Calculated results with some random noise added

A H atom at an interstitial site beside Ca at a Ga site in β-Ga2O3 was studied in approximate HSE06, where its +1/0 ionization level above the VBM equals -0.07 eV.